# Values estimated by a neural network for real and hypothetical materials

[ML-DFT-r2SCAN] amorphous Al54La26Hf20 oxide (remark: a learned potential made the glass): total dielectric constant (electronic + ionic) = 15.1
[ML-DFT-r2SCAN] amorphous Ge23Se41S36 (remark: a learned potential made the glass): total dielectric constant (electronic + ionic) = 6.44